Machine-learning estimates, not calculations

Within surrogate r2SCAN+rVV10, a tetragonal MgF2 (110)/cubic NaI (110) junction is found to have an ideal work of separation of 0.7 J/m^2.